According to ML-DFT (r2SCAN), Ca3AlO3Br3 (Pnma) (T/K = 300) has a κ_L of 0.89 W/mK.

At the ML-DFT (r2SCAN) level, Al4C3 (R-3m) (at 300 K) shows a κ_L of 29.6 W/mK.

According to ML-DFT (r2SCAN), triple perovskite Ba3NiNb2O9 (T/K = 300) has a κ_L of 5.4 W/mK.

At the ML-DFT (r2SCAN) level, SrGaAsS (P63mc) (at 300 K) shows a κ_L of 5.6 W/mK.

At the ML-r2SCAN+U level, Ge3O2I4 (P42/mnm) (at 300 K) shows a κ_L of 1.26 W/mK.

According to ML-r2SCAN+U, RbTl2WF6 (C2/m) (T/K = 300) has a κ_L of 0.69 W/mK.

At the ML-r2SCAN+rVV10 level, CdZn4S5 (I-4) (T/K = 300) shows a κ_L of 14.1 W/mK.

According to ML-r2SCAN+U, Sr3FeSbO7 (I4mm) (T/K = 300) has a κ_L of 3.03 W/mK.

According to ML-r2SCAN+rVV10, RbSr4I2Br7 (Pnma) (T/K = 300) has a κ_L of 0.51 W/mK.

At the ML-r2SCAN+U level, Rb2Mn3(HAsO3)4 (P-1) (T/K = 300) shows a κ_L of 1.40 W/mK.

According to ML-DFT (r2SCAN), PbF4 (P42/m) (T/K = 300) has a κ_L of 1.81 W/mK.

According to ML-r2SCAN+rVV10, Sc2CBr2 (R-3m) (T/K = 300) has a κ_L of 9.8 W/mK.

According to ML-r2SCAN+U+rVV10, CdI2-type MnI2 (T/K = 300) has a κ_L of 1.97 W/mK.

According to ML-DFT (r2SCAN), Hf7SnO16 (P-1) (at 300 K) has a κ_L of 7.4 W/mK.

At the ML-DFT (r2SCAN) level, Sr2CuAlO3S (P4/nmm) (T/K = 300) shows a κ_L of 3.7 W/mK.

At the ML-DFT (r2SCAN) level, GaSiCN (P3m1) (T/K = 300) shows a κ_L of 175 W/mK.

At the ML-DFT (r2SCAN) level, Cu2CdGeSe2S2 (C2) (T/K = 300) shows a κ_L of 3.8 W/mK.

At the ML-r2SCAN+rVV10 level, Ca3P4 (Fdd2) (at 300 K) shows a κ_L of 3.60 W/mK.

According to ML-DFT (r2SCAN), Rb2CoNi3O6 (P2) (at 300 K) has a κ_L of 8.5 W/mK.

At the ML-DFT (r2SCAN) level, Mg2TlIn5Si2As2P8 (P-421m) (T/K = 300) shows a κ_L of 8.5 W/mK.

At the ML-DFT (r2SCAN) level, GdSeF (P4/nmm) (T/K = 300) shows a κ_L of 4.2 W/mK.

According to ML-r2SCAN+U, CaHfF6 (R-3) (T/K = 300) has a κ_L of 1.16 W/mK.

At the ML-r2SCAN+rVV10 level, LiAlS2 (I-42d) (T/K = 300) shows a κ_L of 21.0 W/mK.

At the ML-DFT (r2SCAN) level, Th2BeSnHN5 (P-1) (T/K = 300) shows a κ_L of 5.0 W/mK.

At the ML-r2SCAN+rVV10 level, Sr2ScGaSe5 (Pmc21) (T/K = 300) shows a κ_L of 1.88 W/mK.

At the ML-DFT (r2SCAN) level, Cd3Hf2O7 (P-1) (T/K = 300) shows a κ_L of 1.98 W/mK.

According to ML-r2SCAN+U, SiSeO3 (Pnma) (T/K = 300) has a κ_L of 6.0 W/mK.

At the ML-DFT (r2SCAN) level, CaBeZn4S6 (R-3m) (T/K = 300) shows a κ_L of 5.3 W/mK.

At the ML-r2SCAN+U level, Fe2UO6 (P-31m) (at 300 K) shows a κ_L of 8.7 W/mK.

According to ML-r2SCAN+rVV10, Sr2MgBiSb (Cmc21) (T/K = 300) has a κ_L of 1.67 W/mK.

According to ML-DFT (r2SCAN), Ag7MnHfV7F48 (C2/m) (at 300 K) has a κ_L of 0.69 W/mK.

According to ML-r2SCAN+rVV10, HgZn2Te3 (Cc) (T/K = 300) has a κ_L of 1.78 W/mK.